Calculated results with some random noise added

approximate HSE06 gives a complex of a vacancy left by a missing Ga atom and Mg at a site normally held by Ga at nearest-neighbour separation in β-Ga2O3 (C2/m) (remark: Mg_Ga–v_Ga(-1) has rearranged away from the named sites; Mg_Ga–v_Ga can rearrange into a lower defect; v_Ga can rearrange into a lower defect) a binding energy of the complex formed via Mg_Ga(-1) + v_Ga(0) → Mg_Ga–v_Ga(-1) of -0.68 eV.